Estimates for ideal, clean interfaces

hexagonal MoS2(0001)/cubic AlAs(111)A / estimated r2SCAN+rVV10 / interfacial work of separation 0.4 J/m2
cubic Mo3Ge(100)/fcc Pb(100) / estimated r2SCAN+rVV10 / interfacial work of separation 2.3 J/m2